Pd2Pt4Zn3Al in P-4m2 | ML-DFT-r2SCAN | density of states at the Fermi level: 0.245 per eV per atom
monoclinic MoO(SO4) in P21/m, #11 | ML-r²SCAN+U and HSE06 | sub-bandgap reflectance: 0.112
LiAsTeO6 in R3, (01-12) surface, from the bulk band edges | ML-r²SCAN+rVV10 | CBM depth below vacuum: 6.80 eV
rhombohedral BaMg2Ag2Sn2 in R-3m, #166 | ML-DFT-r2SCAN | small-sphere absorption in water over the 400–700 nm range: 10.8 μm²/μm³